Throughout this document, values are a machine-learned model's estimates of what the named functional would produce, not calculations or measurements. Some random noise has been added.

Q: What is the ML-HSE06 pair binding energy (neutral charge states, negative if unbound) for the first-neighbour pair formed by an interstitial Zr atom and an extra Zr atom between lattice sites in anatase TiO2? A: about -0.7 eV.
The ML-HSE06 result for the neutral-pair binding energy of the Ti_Ga substitutional defect in the first coordination shell of Re substituting for Ga in Ga2O3 is about 0.4 eV.
For reference, the ML-HSE06 pair binding strength (energy by which the neutral pair lies below its separate neutral constituents) for the first-neighbour pair formed by substitutional La on the Ge site and a single C atom replacing O in GeO2 (P42/mnm) is 1.7 eV.
For the first-neighbour pair formed by Si on the P sublattice and the Na-on-In substitution in InP, the pairing energy (isolated neutral defects minus neutral pair, positive if bound) at the ML-HSE06 level of theory is 0.24 eV.
For the pair binding energy (energy of the isolated neutral defects minus that of the neutral pair) for the nearest-neighbour configuration of a single Ni interstitial and a single W atom replacing Ti in tetragonal SrTiO3, the ML-HSE06 value is 2.1 eV.
[ML-HSE06] The neutral complex binding energy for the first-neighbour pair formed by an interstitial Au atom and one Ba atom in place of a host Zr atom in ZrO2 (P21/c) is about 2.26 eV.
ML-HSE06 complex binding energy (sum of the two neutral formation energies minus that of the neutral pair) for the Cu_In substitutional defect adjacent to Pt at a site normally held by Ga in InGaAs2 (P-4m2): about -0.27 eV.
The value we adopt for the ML-HSE06 defect-pair binding energy of BN (P63/mmc) containing one Y atom in place of a host B atom and one Li atom in place of a host B atom as nearest neighbours (remark: all defects neutral) is 2.1 eV.
Within ML-HSE06, the binding energy (drop in energy from two distant neutral defects to one neutral pair) for a defect pair in LaAlO3 with one Fe atom in place of a host La atom next to substitutional W on the La site comes to 1.25 eV.
